cubic Gd$_3$Sc$_5$O$_{12}$ [Ia$\bar{3}$d, cubic], point defect Mg$_\text{Gd}$, defect formation energy minimized over growth conditions / ML-r²SCAN with HSE06 band edges (remark: further charges may be stable) / midgap formation energy: 0.86 eV
orthorhombic Mg$_2$TiO$_4$ [Imma, orthorhombic], point defect Mg$_\text{Ti}$, defect formation energy minimized over growth conditions / ML-r²SCAN with HSE06 band edges (remark: further charges may be stable) / midgap formation energy: 1.53 eV
cubic Cs$_2$CuAgSnTe [P2$_1$3, cubic], point defect Va$_\text{Te}$, defect formation energy minimized over growth conditions / ML-r²SCAN+rVV10 with HSE06 band edges (remark: further charges may be stable) / midgap formation energy: 1.80 eV
orthorhombic Ag$_2$HgSiS$_4$ [Pmn2$_1$, orthorhombic], point defect Al$_\text{Si}$, defect formation energy minimized over growth conditions / ML-r²SCAN with HSE06 band edges (remark: further charges may be stable) / midgap formation energy: 0.28 eV
KRb4NbO5 [P-1], Rb on K's site, in the growth that favours it most / ML-r²SCAN with HSE06 band edges (remark: further charges may be stable) / midgap formation energy: -0.12 eV
monoclinic BiRuSe [P2$_1$/c, monoclinic], point defect F$_\text{Se}$, defect formation energy minimized over growth conditions / ML-r²SCAN with HSE06 band edges (remark: further charges may be stable) / midgap formation energy: 2.28 eV
monoclinic SnIrI$_5$ [P2$_1$, monoclinic], point defect Ni$_\text{Sn}$ / an ML model of the study of a defect (r²SCAN+rVV10, against HSE06's band edges) (remark: further charges may be stable) / ΔE$_f$ of the defect at midgap under optimal growth conditions for its formation: 0.98 eV
Cu2ZnSiS4 [Pmn21], Mg on Cu's site / an ML model of the study of a defect (r²SCAN, against HSE06's band edges) (remark: further charges may be stable) / ΔE$_f$ of the defect at midgap under optimal growth conditions for its formation: 1.20 eV
rhombohedral HgSb$_2$F$_{12}$ [R$\bar{3}$, rhombohedral], point defect Va$_\text{Hg}$, defect formation energy minimized over growth conditions / ML-r²SCAN with HSE06 band edges (remark: further charges may be stable) / midgap formation energy: 2.96 eV
triclinic BaV$_8$O$_{21}$ [P$\bar{1}$, triclinic], point defect Ru$_\text{V}$ / an ML model of the study of a defect (r²SCAN, against HSE06's band edges) (remark: further charges may be stable) / ΔE$_f$ of the defect at midgap under optimal growth conditions for its formation: 1.01 eV
Ba4In2Te2Se5 [P4/mbm], Mg on In's site / an ML model of the study of a defect (r²SCAN+rVV10, against HSE06's band edges) (remark: further charges may be stable) / ΔE$_f$ of the defect at midgap under optimal growth conditions for its formation: -0.09 eV
orthorhombic YAgSe$_2$ [P2$_1$2$_1$2$_1$, orthorhombic], point defect Sb$_\text{Se}$, defect formation energy minimized over growth conditions / ML-r²SCAN with HSE06 band edges (remark: further charges may be stable) / midgap formation energy: 1.79 eV
tetragonal BeInB$_3$O$_7$ [I$\bar{4}$m2, tetragonal], point defect Li$_\text{i}$, defect formation energy minimized over growth conditions / ML-r²SCAN with HSE06 band edges (remark: further charges may be stable) / midgap formation energy: 1.73 eV
tetragonal ordered CaMgGe$_{0.5}$Si$_{0.5}$ [P4mm, tetragonal], point defect Sb$_\text{Si}$, defect formation energy minimized over growth conditions / ML-r²SCAN with HSE06 band edges (remark: further charges may be stable) / midgap formation energy: 0.29 eV
MgCu3Ni3Sb3Te9Se [P212121], N on Te's site, in the growth that favours it most / ML-r²SCAN with HSE06 band edges (remark: further charges may be stable) / midgap formation energy: 3.03 eV
LiHg2GaSe4 [Pna21], Zr on Hg's site / an ML model of the study of a defect (r²SCAN, against HSE06's band edges) (remark: further charges may be stable) / ΔE$_f$ of the defect at midgap under optimal growth conditions for its formation: 0.92 eV